Estimates, from a fitted model

# ML-estimated mean atomic volume [Å³]; ML-estimated Young's modulus [GPa]; ML-estimated shear modulus [gigapascals]; ML-estimated energy of formation [eV/atom]
Rb5NbCr2F16 is 16.2 41.3 16.8 -3.18
SmAl3Ca2O8 is 13.1 148 58 -3.53
TePHO5 is 12.1 67 26.7 -1.68
SrBVO5 (P3121, No. 152) is 12.2 116 44.7 -2.85
BiGaCl6 is 29 19.2 7.5 -1.15
Ho4B2Al3 is 19.9 132 54 -0.51
TaS3NOF6 is 17.0 20.8 8.4 -1.81
CdH8O4F2 is 9.0 32.7 12.6 -1.30
Ca3Si2P4 is 22 93 38.5 -1.01
K5SiSb3 is 36 21.3 8.4 -0.50
CsMn0.85Fe0.15C3N3 is 18.7 38.6 15.2 -0.19
Ca3Cd5In2O11 is 13.2 140 53 -2.01
W0.89Mo0.11C is 10.4 648 297 -0.22
Zr5Si2As2 is 18.6 207 81 -1.12
Na3HgSbSe4 is 26 29.8 11.4 -0.77
AgPr6Mo6 is 24 71 26.6 0.03
NaCrO3 is 13.6 53 20.4 -1.97
Ag2.82Cu0.18TaSe4 is 27 26.6 10.1 -0.45
Fe2I3 is 31 25.4 9.6 -0.36
Ca2SnAg2 is 25 59 22.3 -0.47
F5H10N2SSc is 9.3 28.0 11.0 -1.44
Rb2MoBr6 is 32 16.9 6.6 -1.35
CrF2(H2O)2(C4H4N2) is 9.8 26.9 11.0 -0.68
PrLa2FO4 (P-1, No. 2) is 16.2 136 52 -3.88
Dy5Mg5Al12Ni4Ge6 (P4/mmm, No. 123) is 18.2 135 55 -0.59
SrC7ClF4 is 14.7 20.0 7.8 -1.07
Ba9Ag6W2 is 36 25.7 9.6 -0.01
CsScTe2 is 36 44.0 17.6 -1.46
Ni2MgSrF7 is 12.3 99 38.9 -3.11
Na6Cr4GeP6S26 is 23 33.9 13.3 -0.78
Zn5P4H22O26 is 9.1 53 20.2 -1.56
Cu2Mn2(SO4)3 is 12.2 66 26.0 -1.55